{"compound": "KNpSe2", "space_group": "P63/mmc", "method": "ML-HSE06 hybrid DFT", "predicted E_gap [eV]": 1.36}
{"compound": "N₁₀H₈O₃", "space_group": "P-1", "method": "ML-r2SCAN+rVV10", "conduction-band effective mass [m0]": 11.6}